Neural-network predictions for real and hypothetical materials (not calculations).

MgGa₂SnH₄ (I4̄2m) was studied in ML-HSE06, where its high-frequency dielectric constant ε∞ equals 8.3.
ordered CdSe₀.₅S₀.₅ (P3m1) was studied in ML-r²SCAN, where its clamped-ion permittivity ε∞ computed with the r2SCAN functional equals 5.92.
Within ML-r²SCAN, Ba2VIO6 (P-3m1) is found to have a clamped-ion permittivity ε∞ computed with the r2SCAN functional of 4.31.
Within ML-r²SCAN, C₅H₁₅NO₇P₂ (Pmc2₁) is found to have a high-frequency dielectric constant ε∞ of 2.31.